ML-r2SCAN+rVV10 predicts that MAX-phase Ti$_2$AlN(10-10) on top of tetragonal ZnP$_2$(001) (remark: this method failed a lab check) has a work of separation W$_{sep}$ of 1.11 J/m2.

ML-r2SCAN+rVV10 predicts that 4H SiC(10-10) on P42/mnm MgSb2O6(100) (remark: this method failed a lab check) has a work of separation W$_{sep}$ of 2.96 J/m2.

ML-r2SCAN+rVV10 gives P63/mmc CrSb(0001) on P63/mmc V2AlC(0001) (remark: this method failed a lab check) a work of separation W$_{sep}$ of 3.60 J/m2.

ML-r2SCAN+rVV10 gives cubic MgAg(100) on top of orthorhombic PbZrO$_3$(001) (remark: this method failed a lab check) a work of separation W$_{sep}$ of 1.46 J/m2.

ML-r2SCAN+rVV10 predicts that delafossite PtCoO$_2$(0001) on top of c-BN(110) (remark: this method failed a lab check) has a work of separation W$_{sep}$ of 3.74 J/m2.

ML-r2SCAN+rVV10 predicts that orthorhombic Ca$_2$Si(100) on top of hexagonal MoS$_2$(0001) (remark: this method failed a lab check) has a work of separation W$_{sep}$ of 0.72 J/m2.

ML-r2SCAN+rVV10 gives Fm-3m LiI(111) on P41212 TeO2(110) (remark: this method failed a lab check) a work of separation W$_{sep}$ of 0.56 J/m2.

ML-r2SCAN+rVV10 gives Fm-3m SrTe(100) on Pbca HfO2(010) (remark: this method failed a lab check) a work of separation W$_{sep}$ of 0.91 J/m2.

ML-r2SCAN+rVV10 predicts that B2 ErMg(100) on top of HgSe(0001) [P6$_3$/mmc] (remark: this method failed a lab check) has a work of separation W$_{sep}$ of 4.08 J/m2.

ML-r2SCAN+rVV10 predicts that cubic CdS(100) on top of chalcopyrite CuAlTe$_2$(103) (remark: this method failed a lab check) has a work of separation W$_{sep}$ of 1.68 J/m2.

ML-r2SCAN+rVV10 predicts that HfO$_2$(010) [Pbca] on top of orthorhombic BaSiO$_3$(001) (remark: this method failed a lab check) has a work of separation W$_{sep}$ of 1.40 J/m2.

ML-r2SCAN+rVV10 gives cubic CaS(100) on top of cubic NaBr(100) (remark: this method failed a lab check) a work of separation W$_{sep}$ of 0.50 J/m2.

ML-r2SCAN+rVV10 gives L12 VRh$_3$(100) on top of orthorhombic ZnSb(001) (remark: this method failed a lab check) a work of separation W$_{sep}$ of 3.08 J/m2.

ML-r2SCAN+rVV10 gives fcc Cu(111) on top of hexagonal MnAs(10-11), fit 2 (remark: this method failed a lab check) a work of separation W$_{sep}$ of 2.21 J/m2.

ML-r2SCAN+rVV10 predicts that tetragonal TeO$_2$(101) on top of trigonal MgO$_2$H$_2$(0001) (remark: this method failed a lab check) has a work of separation W$_{sep}$ of 0.39 J/m2.

ML-r2SCAN+rVV10 gives tetragonal Ba$_3$In$_2$O$_6$(001) on top of cubic CeO$_2$(111) (remark: this method failed a lab check) a work of separation W$_{sep}$ of 0.93 J/m2.

ML-r2SCAN+rVV10 gives tetragonal SrAu$_2$O$_4$(100) on top of perovskite LaRhO$_3$(110) (remark: this method failed a lab check) a work of separation W$_{sep}$ of 2.71 J/m2.

ML-r2SCAN+rVV10 predicts that orthorhombic Na$_3$AgO$_2$(001) on top of half-Heusler LiAlGe(110) (remark: this method failed a lab check) has a work of separation W$_{sep}$ of 1.21 J/m2.

ML-r2SCAN+rVV10 predicts that Fm-3m NbC(100) on F-43m DyNiSb(110) (remark: this method failed a lab check) has a work of separation W$_{sep}$ of 1.78 J/m2.

ML-r2SCAN+rVV10 gives Pm-3m YPt3(110) on F-43m AlSb(100) (remark: this method failed a lab check) a work of separation W$_{sep}$ of 3.44 J/m2.

ML-r2SCAN+rVV10 gives cubic AuZn(111) on top of hexagonal CaIn$_2$P$_2$(0001) (remark: this method failed a lab check) a work of separation W$_{sep}$ of 2.09 J/m2.

ML-r2SCAN+rVV10 gives Pnma IrSi(011) on Fm-3m Cu(110), fit 4 (remark: this method failed a lab check) a work of separation W$_{sep}$ of 3.12 J/m2.

ML-r2SCAN+rVV10 predicts that trigonal MgCl$_2$(0001) on top of hexagonal AlN(10-10), fit 2 (remark: this method failed a lab check) has a work of separation W$_{sep}$ of 0.30 J/m2.

ML-r2SCAN+rVV10 gives rock-salt LiF(100) on top of tetragonal CuAlS$_2$(101) (remark: this method failed a lab check) a work of separation W$_{sep}$ of 0.38 J/m2.